Machine-learning estimates for materials that may not exist (not first-principles results).

Task: estimate the ML-DFT (r2SCAN) result for AlAs4Cu2In (I-4) (300 K).
Answer: % of heat-carrying phonon scattering from 4ph processes 14.5

Q: What does ML-DFT (r2SCAN) give for AsGeNZn (I2_12_12_1) (300 K)?
A: The % of heat-carrying phonon scattering from 4ph processes is 5.51.

Task: estimate the ML-DFT (r2SCAN) result for MgIn8Ga2Se17 (Fmm2) (at 300 K).
Answer: % of heat-carrying phonon scattering from 4ph processes 12.4

Task: estimate the ML-r2SCAN+U result for Mg2O3Tl (Amm2) (at 300 K).
Answer: % of heat-carrying phonon scattering from 4ph processes 12.4

Task: estimate the ML-r2SCAN+U result for CoCrGdO6 (P4_2nm) (300 K).
Answer: % of heat-carrying phonon scattering from 4ph processes 6.3

Q: What does ML-DFT (r2SCAN) give for K2BaTe3SO7 (P3) (at 300 K)?
A: The % of heat-carrying phonon scattering from 4ph processes is 19.3.

Task: estimate the ML-r2SCAN+rVV10 result for MnTe4Zn3 (P-43m) (300 K).
Answer: % of heat-carrying phonon scattering from 4ph processes 21.7

Task: estimate the ML-DFT (r2SCAN) result for As2O8SbTl (P-3) (300 K).
Answer: % of heat-carrying phonon scattering from 4ph processes 24.1

Q: What does ML-DFT (r2SCAN) give for manganese dioxide (MnO2) (Pnnm) (300 K)?
A: The % of heat-carrying phonon scattering from 4ph processes is 2.57.

Task: estimate the ML-r2SCAN+U result for CO5SbTi (Cm) (300 K).
Answer: % of heat-carrying phonon scattering from 4ph processes 15.5

Q: What does ML-DFT (r2SCAN) give for La2Se5Th (Pnma) (300 K)?
A: The % of heat-carrying phonon scattering from 4ph processes is 5.23.

Q: What does ML-DFT (r2SCAN) give for AgC2MgN6 (P-1) (300 K)?
A: The % of heat-carrying phonon scattering from 4ph processes is 19.7.

Task: estimate the ML-r2SCAN+rVV10 result for germanium monoxide (GeO) (Pca2_1) (300 K).
Answer: % of heat-carrying phonon scattering from 4ph processes 6.8

Task: estimate the ML-r2SCAN+U result for Al3F4Hg3O14P3V2 (P-1) (300 K).
Answer: % of heat-carrying phonon scattering from 4ph processes 17.8

Q: What does ML-r2SCAN+rVV10 give for Ag3Ga3Hg2Te8 (P-4) (300 K)?
A: The % of heat-carrying phonon scattering from 4ph processes is 31.0.

Q: What does ML-DFT (r2SCAN) give for Ag2F12Na4NiZn2 (I4/mmm) (300 K)?
A: The % of heat-carrying phonon scattering from 4ph processes is 20.8.